A fitted model's guesses (not simulated directly)

[ML-r2SCAN] Ti8O3N(0 0 1) surface [C2/m]: workfunction = 4.12 eV
[ML-r2SCAN] ZnTiPt2(1 0 3) surface [P4/mmm]: workfunction = 4.43 eV
[ML-r2SCAN] Ca2Cu3Si(0001) surface [P63/mmc]: workfunction = 2.41 eV
[ML-r2SCAN] AlZn3Ag10O8(1 0 -2) surface [P21/c]: workfunction = 5.03 eV